Machine-learning estimates for real and hypothetical materials.

## monoclinic Hg1 Sc2 Te4 [C2/m], Hg vacancy
ML-HSE06 results
remark: further charges may be stable
E(0/-) - E_VBM: 0.04 eV

## α-Ga₂O₃(0001)/LaGe interface
ML-r²SCAN results
interfacial energy σ: -4.02 J m-2